Surrogate-model predictions

{"compound": "cubic V₃Sn(110) on top of cubic GaAs(110)", "method": "estimated r2SCAN+rVV10", "remark": "this method failed a lab check: work of separation", "work of separation (WoS) [J/m2]": 3.55}